Machine-learning estimates, not calculations

{"formula": "MnTe(10-10) [P6_3/mmc] on top of BiSe2(10-1) [C2/m]", "xc": "ML-estimated r2SCAN+rVV10", "interface separation energy [J/m^2]": 0.86}
{"formula": "Sc3InN(110) [Pm-3m] on top of ZrO2(110) [Fm-3m]", "xc": "ML-estimated r2SCAN+rVV10", "remark": "this method failed a lab check: work of separation", "interface separation energy [J/m^2]": 2.63}
{"formula": "TaN(11-20) [P-62m] on top of AlSb(110) [F-43m]", "xc": "ML-estimated r2SCAN+rVV10", "remark": "this method failed a lab check: work of separation", "interface separation energy [J/m^2]": 1.09}
{"formula": "MoS2(0001) [P6_3/mmc] on top of TlInTe2(110) [I4/mcm]", "xc": "ML-estimated r2SCAN+rVV10", "interface separation energy [J/m^2]": 0.26}
{"formula": "TaN(100) [Fm-3m] on top of Na3OCl(100) [Pm-3m]", "xc": "ML-estimated r2SCAN+rVV10", "remark": "this method failed a lab check: work of separation", "interface separation energy [J/m^2]": 2.06}
{"formula": "LaCd(111) [Pm-3m] on top of Ge(100) [Fd-3m]", "xc": "ML-estimated r2SCAN+rVV10", "remark": "this method failed a lab check: work of separation", "interface separation energy [J/m^2]": 2.68}
{"formula": "TiAl(101)/rock salt-type TaC(110)", "xc": "ML-estimated r2SCAN+rVV10", "remark": "this method has passed no lab check, and failed one on pairs that react", "work of interfacial separation per unit area [J/m^2]": 4.37}
{"formula": "R-3m PdCoO2(0001) on Cmcm Pd3S(111)", "xc": "ML-estimated r2SCAN+rVV10", "interface separation energy [J/m^2]": 3.3}
{"formula": "Pnma NdRhO3(100) on Pnnm OsSb2(110)", "xc": "ML-estimated r2SCAN+rVV10", "interface separation energy [J/m^2]": 1.44}
{"formula": "Nb2B3(111) [Cmcm] on top of MoSi2(001) [I4/mmm]", "xc": "ML-estimated r2SCAN+rVV10", "interface separation energy [J/m^2]": 3.39}
{"formula": "Cmcm FeAl6(111) on P63/mmc Cr2AlC(0001)", "xc": "ML-estimated r2SCAN+rVV10", "interface separation energy [J/m^2]": 4.44}
{"formula": "VTc(100) [Pm-3m] on top of YRh2(110) [Fd-3m]", "xc": "ML-estimated r2SCAN+rVV10", "interface separation energy [J/m^2]": 4.82}
{"formula": "TaP(103) [I4_1md] on top of Ti2N(111) [P4_2/mnm]", "xc": "ML-estimated r2SCAN+rVV10", "interface separation energy [J/m^2]": 3.65}
{"formula": "TiSb2(112) [I4/mcm] on top of MgAg(110) [Pm-3m]", "xc": "ML-estimated r2SCAN+rVV10", "interface separation energy [J/m^2]": 1.5}
{"formula": "Pnma YAlO3(110) on P63mc BeO(10-10)", "xc": "ML-estimated r2SCAN+rVV10", "interface separation energy [J/m^2]": 1.4}
{"formula": "Hf5Ge3(10-10) [P6_3/mcm] on top of Ta4AlC3(0001) [P6_3/mmc]", "xc": "ML-estimated r2SCAN+rVV10", "interface separation energy [J/m^2]": 4.31}